## Pb (111) on top of spinel-type ZnGa$_{2}$O$_{4}$ (001)
ML-r2SCAN+rVV10 results
remark: this method failed a lab check
work of separation: 0.63 J m⁻²